Estimated by a model fitted to DFT

ceria (CeO2) (space group Fm-3m), complex of N on the O site and a C interstitial by ML-HSE06 => pair binding energy (N_O(-1) + C_i(0) → N_O–C_i(-1)) 1.01 eV